A fitted model's guesses for materials that may not exist:

With ML-r2SCAN+rVV10 with HSE06 band edges, we obtain for P6₃/mmc Re(0001)/Fd3̄m NiAl₂O₄(100) (remark: this method failed a lab check) an electron barrier of 2.5 eV.

With ML-r2SCAN+rVV10 with HSE06 band edges, we obtain for Pmmn Ag₃Sn(100)/I4/mmm Sr₂TiO₄(001) (remark: this method failed a lab check) an electron barrier of 0.9 eV.

Calculations on Pm-3m BaMoO3(100) on R3m InSe(0001) with ML-r2SCAN+rVV10 with HSE06 band edges (remark: this method failed a lab check) yield an electron barrier of -0.1 eV.

Calculations on P-6m2 ZrTe(11-20) on F-43m InAs(111)A with ML-r2SCAN+rVV10 with HSE06 band edges (remark: this method failed a lab check) yield an electron barrier of -0.2 eV.